Estimated by a model fitted to DFT

[ML-predicted r2SCAN+rVV10] orthorhombic V₃B₄ (001)/orthorhombic NiSi (111) stack: ideal work of separation = 4.5 J m⁻²